Fe3Ge/AlN(000-1) by ML-r2SCAN with HSE06 band edges (remark: this method failed a lab check) -> electron barrier height 2.82 eV
Ir2P/ZnS(001) by ML-r2SCAN with HSE06 band edges (remark: this method failed a lab check) -> electron barrier height 1.42 eV
PdPb2/F-terminated diamond(001) by ML-r2SCAN with HSE06 band edges (remark: this method failed a lab check) -> electron barrier height 1.12 eV
YZn12 on ZnO(0001) by ML-r2SCAN with HSE06 band edges (remark: this method failed a lab check) -> electron barrier height -0.54 eV
Zr5Ge3/Si(001), with Ir segregated at the interface by ML-r2SCAN with HSE06 band edges (remark: this method failed a lab check) -> electron barrier height 0.34 eV
CaAu5/Si(111), with Ag segregated at the interface by ML-r2SCAN with HSE06 band edges (remark: this method failed a lab check) -> electron barrier height 0.60 eV
ZrB2 on Ge(111) by ML-r2SCAN with HSE06 band edges (remark: this method failed a lab check) -> electron barrier height 0.55 eV
Ti2Pd/c-BN(001) by ML-r2SCAN with HSE06 band edges (remark: this method failed a lab check) -> electron barrier height 3.02 eV
TiCu2Al on AlGaAs2(110) by ML-r2SCAN with HSE06 band edges (remark: this method failed a lab check) -> electron barrier height 0.69 eV
YGa2/3C-SiC(110) by ML-r2SCAN with HSE06 band edges (remark: this method failed a lab check) -> electron barrier height 0.73 eV
CuAl2 on AlGaAs2(110) by ML-r2SCAN with HSE06 band edges (remark: this method failed a lab check) -> electron barrier height 0.89 eV
V3Sn/c-BN(110) by ML-r2SCAN with HSE06 band edges (remark: this method failed a lab check) -> electron barrier height 3.09 eV
NiGe on AlGaN2(0001) by ML-r2SCAN with HSE06 band edges (remark: this method failed a lab check) -> electron barrier height 1.97 eV
ScPd/β-Ga2O3(-201) by ML-r2SCAN with HSE06 band edges (remark: this method failed a lab check) -> electron barrier height -0.28 eV
Zr2Ni on InAlAs2(001) by ML-r2SCAN with HSE06 band edges (remark: this method failed a lab check) -> electron barrier height 0.47 eV
Sc2Sb/Si(001) by ML-r2SCAN with HSE06 band edges (remark: this method failed a lab check) -> electron barrier height 0.11 eV
CuGa2/In2AsP(110) by ML-r2SCAN with HSE06 band edges (remark: this method failed a lab check) -> electron barrier height 0.02 eV
AgZn/AlGaN2(10-10) by ML-r2SCAN with HSE06 band edges (remark: this method failed a lab check) -> electron barrier height 2.05 eV
VN/SiGe(110) by ML-r2SCAN with HSE06 band edges (remark: this method failed a lab check) -> electron barrier height 0.85 eV
Os on SiGe(001) by ML-r2SCAN with HSE06 band edges (remark: this method failed a lab check) -> electron barrier height 0.66 eV
HfSi/H-terminated diamond(001) by ML-r2SCAN with HSE06 band edges (remark: this method failed a lab check) -> electron barrier height 4.76 eV
V2AlC on Si(001) by ML-r2SCAN with HSE06 band edges (remark: this method failed a lab check) -> electron barrier height 0.41 eV
BeCu/Si(001) by ML-r2SCAN with HSE06 band edges (remark: this method failed a lab check) -> electron barrier height 0.50 eV
Hf2Ga3 on ZnTe(001) by ML-r2SCAN with HSE06 band edges (remark: this method failed a lab check) -> electron barrier height 1.27 eV
Hf5Si3/Si(111), with Pd segregated at the interface by ML-r2SCAN with HSE06 band edges (remark: this method failed a lab check) -> electron barrier height 0.49 eV
ScCo on GaN(000-1) by ML-r2SCAN with HSE06 band edges (remark: this method failed a lab check) -> electron barrier height 0.32 eV
ScRe2/Si(110), with Er segregated at the interface by ML-r2SCAN with HSE06 band edges (remark: this method failed a lab check; 4f levels left out) -> electron barrier height 0.28 eV
YIn/Si(111), with S segregated at the interface by ML-r2SCAN with HSE06 band edges (remark: this method failed a lab check) -> electron barrier height 0.39 eV
Zr2Ni on GaAs(110) by ML-r2SCAN with HSE06 band edges (remark: this method failed a lab check) -> electron barrier height 0.51 eV
VNi3 on Si(001), with segregated Pt by ML-r2SCAN with HSE06 band edges (remark: this method failed a lab check) -> electron barrier height 0.70 eV
Er3Si5/4H-SiC(0001) by ML-r2SCAN with HSE06 band edges (remark: this method failed a lab check; 4f levels left out) -> electron barrier height 1.29 eV
LaS on GaN(10-10) by ML-r2SCAN with HSE06 band edges (remark: this method failed a lab check) -> electron barrier height 0.82 eV